# Values estimated by a neural network for materials that may not exist (not first-principles results)

ML-r²SCAN+rVV10 run on amorphous Si68Nb32 oxide (remark: a learned potential made the glass) finished: modulus of elasticity in tension = 59 GPa
ML-r²SCAN with HSE06 band edges run on AgSnPS in R3m, vacant sulfur site, in the growth that favours it most (remark: further charges may be stable) finished: defect formation energy E^f for a mid-gap Fermi level = 0.94 eV
an ML model of the study of a defect (r²SCAN, against HSE06's band edges) run on BaTe₂O₆ in Cmcm, nitrogen dopant on a tellurium site (remark: further charges may be stable) finished: defect formation enthalpy at mid-gap E_F under the growth conditions most favourable to the defect = 4.03 eV
ML-r²SCAN with HSE06 band edges run on Mg2Si2AsP3 in C2, As on P's site, in the growth that favours it most (remark: further charges may be stable) finished: defect formation energy E^f for a mid-gap Fermi level = 0.06 eV